# Approximate values from a learned model for real and hypothetical materials

ML-r²SCAN+rVV10 with HSE06 band edges run on film of Ag2GeO3 (010) on Cu2CdSiTe4 (110) finished: valence offset (film less substrate) = -0.79 eV
ML-r²SCAN+rVV10 with HSE06 band edges run on I4/mmm Sr2TiO4(110) on F-43m GaSb(110) finished: valence offset (film less substrate) = -3.30 eV
ML-r²SCAN+rVV10 with HSE06 band edges run on film of La2Zr2O7 (110) on trigonal La2O3 (0001) finished: valence offset (film less substrate) = -0.38 eV
ML-r²SCAN+rVV10 with HSE06 band edges run on film of AlPO4 (0001) on MoSe2 (0001), lattice match 2 finished: valence offset (film less substrate) = -3.19 eV
ML-r²SCAN+rVV10 with HSE06 band edges run on Fm-3m MgO(100) on R-3m RbPrSe2(10-14) (remark: 4f levels left out) finished: valence offset (film less substrate) = -1.64 eV
ML-r²SCAN+rVV10 with HSE06 band edges run on Cmc21 Si2N2O(110) on Pnma Sr2Si(100) finished: valence offset (film less substrate) = -3.32 eV
ML-r²SCAN+rVV10 with HSE06 band edges run on Immm CsS(011) on P63mc ZnO(0001)A finished: valence offset (film less substrate) = 1.11 eV
ML-r²SCAN+rVV10 with HSE06 band edges run on P-3m1 HfS2(0001) on I4/mcm TlSe(100) finished: valence offset (film less substrate) = -1.21 eV